Surrogate-model predictions

Within surrogate r2SCAN, diffusing N interstitials in charge state +1 in garnet Y3Al5O12 is found to have a migration barrier of 1.14 eV.
Within surrogate r2SCAN, interstitial Ba, q = +2 in BeO [P63mc] (wurtzite) is found to have an activation energy for migration of 1.88 eV.
Within ML-predicted HSE06, vacancy-mediated N_P (V_P partner) in charge state -2 in zinc-blende GaP is found to have a migration enthalpy of 2.71 eV.
C migration by the interstitial mechanism in MgO [Fm-3m] (rock-salt, charge -2) was studied in surrogate HSE06, where its energy barrier for diffusion (excluding formation) equals 2.23 eV.